Estimates from a network trained on simulations (not simulated directly)

With ML-r²SCAN+U, we obtain for Na9Co2O7 (Pca21, no. 29) an electron effective mass of 32 m_e.
Calculations on amorphous Si21Ge3Te76 with an ML model of a learned potential yield a density of 4.72 g/cm³.
With ML-r2SCAN, we obtain for the (120) surface plane of Co2CaSO4 (Pmn21, no. 31) a surface energy of 0.67 J/m2.
Calculations on the (001) surface plane of In36GaBi35O (Cm, no. 8) with ML-RPBE yield an adsorption energy of OH by RPBE of 0.06 eV.
Calculations on BaMgF5 (P21/c, no. 14) with ML-r²SCAN+U yield a hole mass of 11.8 m_e.
With ML-r²SCAN+rVV10, we obtain for C10H12N4O (P2/c, no. 13) a predicted band gap of 3.16 eV.
With ML-r2SCAN, we obtain for largely disordered La3Ni on an a-HfO2 substrate, with 7 O/nm² at the interface (remark: a learned potential made the glass) a unrelaxed work of separation of 3.57 J/m².
With ML-r²SCAN+rVV10, we obtain for the (100) surface plane of Na2Ga2SiS6 (Cc, no. 9) a surface energy of 0.49 J/m2.
With ML-r²SCAN+rVV10, we obtain for cubic ScPd3(100)/cubic Cu(110), lattice match 4 (remark: this method failed a lab check) a work of separation of 3.35 J/m².
Calculations on the (11-20) surface of Nb5Zn2In2Fe3Bi12 (R3m) with ML-r2SCAN yield a work function of 4.23 eV.
Calculations on CoC2Se2O (P1) with ML-r²SCAN and r²SCAN+rVV10 yield a static dielectric constant of 6.6.
Calculations on LaMnN3 (P21/c, no. 14) with ML-HSE06 yield a predicted band gap of 1.07 eV.
With ML-HSE06, we obtain for SmIO5 (C2/c, no. 15) a static dielectric constant of 12.8.
With ML-r2SCAN, we obtain for the interface between PdZn and O-terminated diamond(001) an interface energy of -1.21 J/m².
Calculations on amorphous SiO2/HfO2 with an oxide layer of 75% U and 25% Sc with ML-r2SCAN (remark: a learned potential made the glass; this method failed a lab check; the HfO2 is largely crystalline) yield a threshold shift of -0.176 V.
With ML-r2SCAN, we obtain for BaCuO2 (Cmcm) (remark: without LO-TO splitting) a highest zone-center phonon of 561 cm-1.